Machine-learning estimates for real and hypothetical materials

At the ML-r2SCAN with HSE06 band edges level, the Er–ZnO (000-1) interface (remark: this method failed a lab check; 4f levels left out) shows a Schottky barrier height for electrons of -0.10 eV. According to ML-r2SCAN+rVV10, Fr3PuAs2PbBr12 (space group P1) has an electron effective mass m* of 8.4 m₀. At the ML-r²SCAN level, Sc2Ta4Zn7O18 (space group P63mc) shows a bulk modulus B of 168 GPa. At the ML-HSE06 level, Sr23BiIr2PdO32 (space group P2/m) shows a predicted E<sub>g</sub> of 1.55 eV.